Rough figures, taken from calculations and perturbed at random

We ran approximate HSE06 on a complex of a single Te atom replacing Si and Ga substituting for Si at nearest-neighbour separation in diamond cubic Si and found that its fixed-charge binding energy for Ga_Si(-1) + Te_Si(+2) → Ga_Si–Te_Si(+1) is 1.15 eV.
We ran approximate HSE06 on a single O vacancy and Ge at a site normally held by Al side by side in α-Al2O3 (remark: Ge_Al–v_O can rearrange into a lower defect) and found that its pair binding energy at total charge +1 is 1.98 eV.
When a nearest-neighbor pair of P substituting for N and F replacing a N atom in wurtzite GaN is calculated with approximate HSE06, the complex binding energy for total charge 0 is 0.84 eV.
When the Hf_In-O_i pair in crystalline InGaZnO4, with Ga and Zn ordered in rows is calculated with approximate HSE06, the binding energy (positive if they attract) (Hf_In(+1) + O_i(0) → Hf_In–O_i(+1)) is 0.34 eV.
When a complex of Si in place of one Hf atom and a missing O atom in o-HfO2 (Pca21) is calculated with approximate HSE06, the energy released by the reaction Si_Hf(-2) + v_O(0) → Si_Hf–v_O(-2) is 1.07 eV.
When tin substituting for gallium paired with substitutional zinc on the gallium sublattice in ZB GaAs is calculated with approximate HSE06, the pair binding energy (Sn_Ga(+1) + Zn_Ga(-1) → Sn_Ga–Zn_Ga(0)) is 0.56 eV.
We ran approximate HSE06 on substitutional nitrogen on the oxygen sublattice paired with nitrogen replacing an oxygen atom in monoclinic ZrO2 and found that its binding energy of the pair in charge state +4 is 3.47 eV.
When B on Si's site next to C on Si's site in α-quartz SiO2 is calculated with approximate HSE06, the complex binding energy, B_Si(-1) + C_Si(0) → B_Si–C_Si(-1) is -0.45 eV.
When Ca on La's site next to Ca on La's site in rhombohedral LaAlO3 is calculated with approximate HSE06, the neutral binding energy is 0 eV.
We ran approximate HSE06 on Mg on Si's site next to interstitial F in 4H-SiC and found that its binding energy for E_F pinned at mid-gap is 1.06 eV.
When the Cl_S-W_Mo complex in 2H-MoS2 is calculated with approximate HSE06, the binding energy (positive if they attract) (Cl_S(+1) + W_Mo(0) → Cl_S–W_Mo(+1)) is -0.15 eV.